Machine-learning estimates, not calculations

orthorhombic KNbO3(100) on top of chalcopyrite CaGeN2(001) was studied in ML-r2SCAN+rVV10, where its work of interfacial separation equals 1.1 J m⁻².
bcc Li(110) on top of bcc V(100) was studied in ML-r2SCAN+rVV10, where its work of interfacial separation equals 1.9 J m⁻².
Within ML-r2SCAN+rVV10, cubic GaSb(110) on top of half-Heusler NbFeSb(110) is found to have a work of interfacial separation of 2.4 J m⁻².
Within ML-r2SCAN+rVV10, Fm-3m SrTe(100) on Fm-3m NaI(110) is found to have a work of interfacial separation of 0.3 J m⁻².
Within ML-r2SCAN+rVV10, A15 Cr3Si(110) on top of B2 TbMg(110) is found to have a work of interfacial separation of 3.2 J m⁻².
Within ML-r2SCAN+rVV10, bcc K(100) on top of TaN(11-20) (P-6m2) is found to have a work of interfacial separation of 1.2 J m⁻².
Within ML-r2SCAN+rVV10, orthorhombic Pt2Ge3(001) on top of monoclinic NbSe3(10-1) is found to have a work of interfacial separation of 0.8 J m⁻².
D03 LaMg3(100) on top of rhombohedral BaSnF6(10-10) was studied in ML-r2SCAN+rVV10 (remark: this method failed a lab check: work of separation), where its work of interfacial separation equals 2.2 J m⁻².
Within ML-r2SCAN+rVV10, Cmcm CaAg(001) on Pnma Sb2S3(100) (remark: this method failed a lab check: work of separation) is found to have a work of interfacial separation of 1.3 J m⁻².
cubic YPd3(100) on top of cubic MgAg(100) was studied in ML-r2SCAN+rVV10, where its work of interfacial separation equals 3.1 J m⁻².
a Pb(111) coating on Ca-terminated CaSnO3(010) was studied in ML-r2SCAN+rVV10 (remark: this method failed a lab check: a work of adhesion's change between two substrates), where its work of separation (WoS) equals 0.5 J m⁻².
Pm-3m MgAg(111) on P42/mnm SnO2(100) was studied in ML-r2SCAN+rVV10 (remark: this method failed a lab check: work of separation), where its work of interfacial separation equals 2.1 J m⁻².
Within ML-r2SCAN+rVV10, hexagonal Be(10-11) on top of trigonal SrMg2As2(10-11) (remark: this method failed a lab check: work of separation) is found to have a work of interfacial separation of 1 J m⁻².
cubic Cs2PtCl6(100) on top of trigonal Tm2O2S(01-11) was studied in ML-r2SCAN+rVV10, where its work of interfacial separation equals 0.2 J m⁻².
Within ML-r2SCAN+rVV10, Pm-3m TiRe(110) on Im-3 CoSb3(110) (remark: this method failed a lab check: work of separation) is found to have a work of interfacial separation of 3.5 J m⁻².
a Ca(001) coating on diamond-structured C(111) was studied in ML-r2SCAN+rVV10 (remark: this method failed its lab check), where its work of separation (WoS) equals 1.5 J m⁻².
Within ML-r2SCAN+rVV10, a Ta(110) coating on MoO2(100) (remark: this method has passed no lab check, and failed one on pairs that react) is found to have a work of separation (WoS) of 3.4 J m⁻².
Within ML-r2SCAN+rVV10, cubic TaN(100) on top of cubic KZnF3(100) (remark: this method failed a lab check: work of separation) is found to have a work of interfacial separation of 1.5 J m⁻².
cubic YSe(100) on top of hexagonal CaIn2P2(0001) was studied in ML-r2SCAN+rVV10 (remark: this method failed a lab check: work of separation), where its work of interfacial separation equals 1.3 J m⁻².
Within ML-r2SCAN+rVV10, a Cd(0001) coating on LaOCl(001) (remark: this method failed a lab check: a work of adhesion's change between two substrates) is found to have a work of separation (WoS) of 0.3 J m⁻².
Within ML-r2SCAN+rVV10, hexagonal NbSi2(10-10) on top of tetragonal BiOBr(001) (remark: this method failed a lab check: work of separation) is found to have a work of interfacial separation of 0.7 J m⁻².
P-4m2 CdZnTe2(001) [zincblende (100)] on F-43m BP(100) was studied in ML-r2SCAN+rVV10, where its work of interfacial separation equals 1.5 J m⁻².
Within ML-r2SCAN+rVV10, Pbam Ca2SnO4(101) on Pm-3m TlBr(110) is found to have a work of interfacial separation of 0.7 J m⁻².
Within ML-r2SCAN+rVV10, orthorhombic PtGe(011) on top of orthorhombic YGe3(010) is found to have a work of interfacial separation of 2.3 J m⁻².
Within ML-r2SCAN+rVV10, bcc Nb(110) on top of monoclinic TiO(001) is found to have a work of interfacial separation of 2.8 J m⁻².
tetragonal BPO4(100) on top of orthorhombic YBO3(100) was studied in ML-r2SCAN+rVV10, where its work of interfacial separation equals 0.9 J m⁻².
Within ML-r2SCAN+rVV10, Fm-3m TiC(100) on R-3m GeSb2Te4(0001) (remark: this method failed a lab check: work of separation) is found to have a work of interfacial separation of 0.4 J m⁻².
Within ML-r2SCAN+rVV10, cubic Fe(111) on top of hexagonal Cd(0001) is found to have a work of interfacial separation of 2.1 J m⁻².
Within ML-r2SCAN+rVV10, a W(110) coating on YB2(10−11) (remark: this method has passed no lab check, and failed one on pairs that react) is found to have a work of separation (WoS) of 3.5 J m⁻².
Within ML-r2SCAN+rVV10, Pnma FeB(001) on Pnma SrNbO3(010) is found to have a work of interfacial separation of 2.9 J m⁻².
Within ML-r2SCAN+rVV10, cubic Co2MnSi(110) on top of rutile RuO2(100) is found to have a work of interfacial separation of 2.6 J m⁻².
a La(001) coating on Ti-terminated Ti2SnC(0001) was studied in ML-r2SCAN+rVV10 (remark: this method has passed no lab check, and failed one on pairs that react), where its work of separation (WoS) equals 2.5 J m⁻².